Surrogate-model predictions

{"compound": "InGaZnO4", "space_group": "P2/m", "system": "Ag on Ga's site next to Hf on In's site, an ordered alloy", "method": "ML-predicted DFT-HSE06", "Eb (> 0 is attractive) for Fermi level at the valence band maximum [eV]": -0.1}
{"compound": "4H-SiC", "system": "O–Mg defect pair (OSi–MgSi)", "method": "surrogate DFT-HSE06", "Eb (> 0 is attractive) for Mg_Si^-2 + O_Si^0 -> (Mg_Si–O_Si)^-2 [eV]": 0.87}
{"compound": "sapphire (Al2O3)", "system": "Ge–Br defect pair (GeAl–BrO)", "method": "ML-predicted DFT-HSE06", "Eb (> 0 is attractive) for Br_O^+1 + Ge_Al^-2 -> (Br_O–Ge_Al)^-1 [eV]": 1.84}
{"compound": "beta-Si3N4", "system": "Ti–La defect pair (TiSi–LaSi)", "method": "estimated DFT-HSE06", "Eb (> 0 is attractive) for Fermi level at the valence band maximum [eV]": 0.54}
{"compound": "baddeleyite-type HfO2", "system": "vacancy–Cd defect pair (VHf–CdHf)", "method": "ML-DFT-HSE06", "Eb (> 0 is attractive) for Cd_Hf^-2 + V_Hf^-2 -> (Cd_Hf–V_Hf)^-4 [eV]": -0.14}
{"compound": "low quartz (SiO2)", "system": "O–Cu defect pair (O_i–Cu_i)", "method": "surrogate DFT-HSE06", "Eb (> 0 is attractive) for Fermi level at the valence band maximum [eV]": -0.6}
{"compound": "rhombohedral LaAlO3", "system": "Si–Fe defect pair (SiO–FeLa)", "method": "ML-DFT-HSE06", "remark": "shallow levels aren't counted", "transition level ε(+5/+3) measured down from the CBM [eV]": 3.4}
{"compound": "Si2N2O", "space_group": "Cmc21", "system": "Cl on O's site next to N on O's site", "method": "ML-estimated DFT-HSE06", "Eb (> 0 is attractive) for neutral pair from neutral constituents [eV]": 3.57}